## AlSb–Zn0.4375Cd0.3125Mg0.25Se0.625Te0.375 heterointerface, coherently strained to (001)-oriented Zn0.375Cd0.625Se
ML-HSE06 + spin-orbit coupling results
remark: this method failed a lab check
electron barrier from the first layer into the second: -0.47 eV

## GaAs/Cd0.0625Mg0.9375S on GaAs(001)
ML-HSE06 + spin-orbit coupling results
remark: this method failed a lab check
electron barrier from the first layer into the second: 0.44 eV